Estimates, from a fitted model

Recall that the ML-estimated melting point of Cd3Ti [Pm-3m] is 1188 K.